Approximate values: calculated results with some random noise added.

Q: What is the approximate DFT-HSE06 binding energy (positive if they attract) (between neutral defects) for the complex formed by a substitutional In atom and a substitutional Sb atom (InSi–SbSi) in diamond cubic Si (Fd3̄m)? A: 1.59 eV.
The approximate DFT-HSE06 functional places the binding energy (positive if they attract) (between neutral defects) for the complex formed by a substitutional C atom and an O interstitial (C_Si–Oᵢ) in diamond cubic Si at 0.45 eV.
When the complex formed by F replacing O and a vacant Hf site (FO–VHf) in monoclinic ordered Hf₀.₅Zr₀.₅O₂ (Pc, ordered alloy) (remark: the host may rearrange around F_O–v_Hf(0); F_O–v_Hf can rearrange into a lower defect; v_Hf(0) can rearrange into a lower defect; the host may rearrange around v_Hf(0); v_Hf can rearrange into a lower defect) is treated with approximate DFT-HSE06, the binding energy (positive if they attract) (between neutral defects) is 4.6 eV.
Our approximate DFT-HSE06 estimate of the binding energy (positive if they attract) (between neutral defects) for the complex formed by Ge replacing In and Ti replacing In (GeIn–TiIn) in cubic In₂O₃ is about -0.70 eV.
The approximate DFT-HSE06 number for the binding energy (positive if they attract) (between neutral defects) of the complex formed by Ca replacing Y and a vacant O site (CaY–VO) in cubic Y₂O₃ is 4.6 eV.
System: the complex formed by Ge replacing Al and S replacing N (GeAl–SN) in w-AlN; functional: approximate DFT-HSE06; binding energy (positive if they attract) (between neutral defects): 2.31 eV.
Going by approximate DFT-HSE06, the binding energy (positive if they attract) (between neutral defects) for the complex formed by a substitutional Mg atom and a substitutional Mg atom (MgC–MgC) in diamond (C) should be 2.16 eV.
Using approximate DFT-HSE06, we find that the binding energy (positive if they attract) (between neutral defects) for the complex formed by F replacing O and Si replacing Ga (FO–SiGa) in monoclinic Ga₂O₃ is -0.8 eV.
Approximate DFT-HSE06 binding energy (positive if they attract) (between neutral defects) for S on O's site next to interstitial F in α-quartz SiO2 (P3221) (remark: F_i can rearrange into a lower defect): about 2.01 eV.
Within the approximate DFT-HSE06 approximation, the binding energy (positive if they attract) (between neutral defects) for the complex formed by P replacing C and antisite Si on the C sublattice (PC–SiC) in 4H-SiC (P6₃mc) takes the value about -0.15 eV.
Turning to the complex formed by Mg replacing Zn and a vacant O site (MgZn–VO) in monoclinic ZnGaInO₄ (P2/m, ordered alloy), the approximate DFT-HSE06 binding energy (positive if they attract) (between neutral defects) amounts to -0.74 eV.
